GeSe3Si (space group C2/m), I_Se, at the chemical potential limit most favorable to the defect by ML-r2SCAN+rVV10 with HSE06 band edges (remark: further charges may be stable) -> formation energy with Fermi level in mid gap 1.6 eV